All values below are estimates from a machine-learned model of what the named method would give, not calculations or measurements. Some random noise has been added.

Question: For Se substituting for Si at an interface site in the Cd (hcp)/Si(001) stack (remark: an idealized interface), what is the best-site segregation energy (interface minus semiconductor interior) in ML-r2SCAN? Answer: -2.20 eV.
The predicted dopant segregation energy (best interface site relative to the semiconductor interior, negative if the interface is preferred) for a single Be atom replacing Si at the interface of SiGe(110) with an overlayer of VIr3 (relaxed from COD 1538096) (remark: an idealized interface), using ML-r2SCAN, is -0.5 eV.
Using ML-HSE06, we find that the pair dissociation energy (energy needed to split the neutral pair into isolated neutral defects) for an adsorbed Ag atom paired with a single Co adatom at nearest-neighbour distance in MoS2 monolayer is 1.03 eV.
The binding energy of the complex (> 0 is attractive) for neutral pair from neutral constituents that ML-HSE06 assigns to the Sc–Te complex (Sc(i)–Te(O)) in ceria (CeO2) (Fm-3m) is about -0.3 eV.
For C replacing Ga complexed with interstitial vanadium in 3C-gallium phosphide, the binding energy of the complex for neutral pair from neutral constituents (positive means attraction) at the ML-HSE06 level of theory is 2.7 eV.
For the Cr–Ti complex (Cr_{i}–Ti_{i}) in h-BN, the binding energy Eb for neutral pair from neutral constituents (isolated defects minus complex) expected from ML-HSE06 is about 1.99 eV.
Next is an interface holding 5.1e14 atoms/cm² of Cr between Mo(110) and Ru-terminated caesium chloride-type RuSi(111) (remark: this method has passed no lab check, and failed one on pairs that react), where ML-r2SCAN+rVV10 puts the film-substrate work of separation (including relaxation, with the impurity remaining on the surface where it is more stable) at 4.97 J/m2.
With exchange and correlation described by ML-r2SCAN, the segregation energy (minimum dopant energy over interface sites minus its energy within the semiconductor) for Fe at an interstitial site at the boundary between Ge(111) and a film of NiGe (MnP type) (remark: an idealized interface) is about -2.6 eV.
The value we adopt for the ML-HSE06 binding energy for neutral defects (> 0 is attractive) of interstitial Ni next to interstitial Ta in CuAu-I ordered InGaAs2 (P-4m2, an ordered alloy) is about 0.8 eV.
